Surrogate-model predictions

crystal; space group; case; theory; remark; result
Si2N2O; Cmc21; vanadium hopping between interstitial positions, orthorhombic, neutral; ML-estimated HSE; -; migration barrier 0.61 eV
β-Ga2O3; C2/m; interstitial chromium complexed with cadmium incorporated on the gallium sublattice; ML-estimated HSE; -; binding energy of the complex (> 0 is attractive) for E_F = E_v + E_g/2 1.14 eV
zinc-blende GaAs; F-43m; C on As's site next to Ga on As's site; ML-HSE; shallow levels aren't counted; (2−/3−) level relative to the valence band maximum 1.07 eV
CuAu-I ordered InGaAs2; P-4m2; lanthanum incorporated on the gallium sublattice complexed with calcium incorporated on the gallium sublattice, alloy with ordered site occupancy; surrogate HSE; -; binding energy of the complex (> 0 is attractive) for neutral pair from neutral constituents 0 eV
rhombohedral perovskite LaAlO3; -; phosphorus incorporated on the oxygen sublattice complexed with calcium incorporated on the lanthanum sublattice; ML-estimated HSE; -; binding energy of the complex (> 0 is attractive) for neutral pair from neutral constituents 2.52 eV
cubic BAs; F-43m; Be on B's site next to S on As's site; ML-HSE; -; binding energy of the complex (> 0 is attractive) for n-type limit, E_F = E_c 1.06 eV
Al2O3; R-3c; W migration by the interstitial mechanism, corundum, charge 0; ML-HSE; -; migration barrier 2.59 eV
Y3Al5O12; Ia-3d; zirconium hopping between interstitial positions, garnet, +4 charge state; estimated r²SCAN; -; migration barrier 1.63 eV